Within ML-HSE06 + SOC, an In0.5625Al0.0625Ga0.375As/InxAl1−xAs (x = 0.8125) heterostructure on GaAs(110) (remark: this method failed a lab check) is found to have a hole barrier from the first layer into the second of -0.03 eV. Within ML-HSE06 + SOC, an In0.625Al0.3125Ga0.0625P/HgxZn1−xS (x = 0.5625) heterostructure on ZnSe(001) (remark: this method failed a lab check) is found to have a hole barrier from the first layer into the second of 0.36 eV. AlSb/In0.1875Al0.8125As0.125Sb0.875 on InSb(001) was studied in ML-HSE06 + SOC (remark: this method failed a lab check), where its hole barrier from the first layer into the second equals -0.04 eV. In0.375Ga0.625As/GaAs0.4375P0.5625 on GaAs(001) was studied in ML-HSE06 + SOC (remark: this method failed a lab check), where its hole barrier from the first layer into the second equals 0.31 eV. Within ML-HSE06 + SOC, an AlxGa1−xP (x = 0.8125)/GaP heterostructure on GaAs0.4375P0.5625(001) (remark: this method failed a lab check) is found to have a hole barrier from the first layer into the second of -0.51 eV. Within ML-HSE06 + SOC, an In0.25Al0.75As0.125P0.875/Si heterostructure on Si0.5Ge0.5(001) (remark: this method failed a lab check) is found to have a hole barrier from the first layer into the second of -0.52 eV. Within ML-HSE06 + SOC, InAs/In0.6875Al0.3125As0.125P0.875 on In0.625Al0.375As(001) (remark: this method failed a lab check) is found to have a hole barrier from the first layer into the second of 0.51 eV. Within ML-HSE06 + SOC, Si0.875Ge0.125/MgS0.875Te0.125 on Ge(110) (remark: this method failed a lab check) is found to have a hole barrier from the first layer into the second of 1.71 eV. Within ML-HSE06 + SOC, an AlxGa1−xAs (x = 0.9375)/InxAl1−xAs (x = 0.5625) heterostructure on AlAs0.625Sb0.375(110) (remark: this method failed a lab check) is found to have a hole barrier from the first layer into the second of -0.21 eV. an In0.1875Al0.125Ga0.6875As/In0.375Ga0.625As0.5625Sb0.4375 heterostructure on GaAs(001) was studied in ML-HSE06 + SOC (remark: this method failed a lab check), where its hole barrier from the first layer into the second equals -0.74 eV. a GaAs1−xPx (x = 0.1875)/In0.1875Al0.1875Ga0.625P heterostructure on In0.25Ga0.75As(110) was studied in ML-HSE06 + SOC (remark: this method failed a lab check), where its hole barrier from the first layer into the second equals 0.41 eV. Si/In0.4375Al0.5625As0.375P0.625 on Si0.75Ge0.25(001) was studied in ML-HSE06 + SOC (remark: this method failed a lab check), where its hole barrier from the first layer into the second equals 0.07 eV. a Si1−xGex (x = 0.71875)/GaAs1−xPx (x = 0.625) heterostructure on GaP(110) was studied in ML-HSE06 + SOC (remark: this method failed a lab check), where its hole barrier from the first layer into the second equals 0.73 eV. Within ML-HSE06 + SOC, Hg0.3125Zn0.6875Te/In0.25Al0.5625Ga0.1875As0.5625Sb0.4375 on GaSb(001) (remark: this method failed a lab check) is found to have a hole barrier from the first layer into the second of 0.01 eV. In0.0625Al0.9375As0.6875P0.3125/In0.0625Ga0.9375As on In0.125Ga0.875As(001) was studied in ML-HSE06 + SOC (remark: this method failed a lab check), where its hole barrier from the first layer into the second equals -0.62 eV. an InAs1−xSbx (x = 0.5)/In0.75Ga0.25As0.875P0.125 heterostructure on In0.75Al0.25As(001) was studied in ML-HSE06 + SOC (remark: this method failed a lab check), where its hole barrier from the first layer into the second equals 0.65 eV.